Values estimated by a neural network (not simulated directly).

| Formula | Symmetry | Case | Functional | Result |
|---|---|---|---|---|
| Ti(CO₃)₂ | Pa-3 | - | ML-r²SCAN, quasi-harmonic to first order | mean linear thermal expansion at 300 K by r2SCAN 9 10⁻⁶/K |
| NaBiF₄ (010) surface | Cmcm | from the bulk band edges | ML-DFT (r2SCAN) | ionization potential 7.2 eV |
| AgInSn₂P₄ | I-4 | - | ML-DFT (r2SCAN) | energy of formation -0.1 eV per atom |
| TaOs | P4/nmm | - | ML-DFT (r2SCAN) | energy of formation -0.2 eV per atom |